Estimates, from a fitted model

For each compound: ML-estimated heat conductivity [W/(m K)]; ML-estimated Debye temperature θ_D [K]
GaSiTe3 1.06 180
ZnSrPt2S6 2.16 250
Zr0.41Y0.59O1.926 2.85 560
LiGe3P3 5.6 350
Nb4AsTe4 1.52 240
CuNaS 1.55 320
CaSiSb2 3.73 210
Cr0.03Pr1.97BeO4 (Pnma) 2.61 420
PrSc0.95Sb0.98P0.02 4.45 250
NdTl3Sn3P3Pt6 7.9 180
InBi2Se4Cl (C2/m) 0.56 180
CdSi0.95Ge0.05N2Lu0.02O0.03 9.4 530
Gd2.9Pb0.1Fe5O12 4.12 490
TbBr2F 1.58 180
ErFeTe 2.27 220
Ta2PdO6 7.0 430
SrNiSeO 2.55 240
AuI3 (R-3) 0.67 100
Zn0.4CuSn1.6S4 1.69 290
BiOBr0.78I0.22 0.87 160
Hf0.9Ti0.1CoSb 8.7 350
dilithium disulfide 2.45 400
Mn3Si2S6 (P-31c) 3.01 280
CaMnSeO (Pnma) 2.83 290